# Estimates from a network trained on simulations

Q: What does ML-r2SCAN+rVV10 with HSE06 band edges give for the CdTe(110)/SnSe(010) [Cmcm] heterojunction?
A: The VBO (CdTe relative to SnSe) is -0.82 eV.

Q: What does ML-hybrid DFT (HSE06) give for RuNb2Te4 (P-1)?
A: The predicted bandgap is 0.00 eV.

Q: What does ML-HSE06 + spin-orbit coupling give for the Al$_{0.5}$Ga$_{0.5}$As$_{0.8125}$Sb$_{0.1875}$–In$_{0.375}$Al$_{0.625}$As$_{0.875}$Sb$_{0.125}$ heterointerface, pseudomorphic on In$_{0.875}$Ga$_{0.125}$P(110) (remark: this method failed a lab check)?
A: The VBO (Al$_{0.5}$Ga$_{0.5}$As$_{0.8125}$Sb$_{0.1875}$ relative to In$_{0.375}$Al$_{0.625}$As$_{0.875}$Sb$_{0.125}$) is 0.08 eV.

Task: estimate the ML-r2SCAN+rVV10 result for the (01-12) surface of Lu3 Sb1 Te2 (R-3m, No. 166).
Answer: work function Φ 3.66 eV

Q: What does ML-r2SCAN+rVV10 with HSE06 band edges give for TeO$_2$(101) with a Ni(111) overlayer?
A: The Schottky barrier to the conduction band is 1.76 eV.

Q: What does ML-HSE06 with spin-orbit coupling where it matters, averaged at 300 K, over all directions give for Ag9 Al1 Au15 S15 Y1 (P2$_1$, No. 4)?
A: The HSE06 mean hole effective mass m$_h$* is 1.59 m_e.

Task: estimate the ML-r2SCAN with HSE06 band edges result for a N self-interstitial in lanthanum indium nitride (LaIn$_7$N$_8$) (Cm, No. 8) (remark: further charges may be stable).
Answer: (0/−) thermodynamic transition level above the valence band edge 1.38 eV

Q: What does ML-r2SCAN+rVV10 give for a film of VN(100) on Ag$_3$PS$_4$(110) (remark: this method failed a lab check)?
A: The ideal work of separation (W$_{sep}$) is 0.71 J/m^2.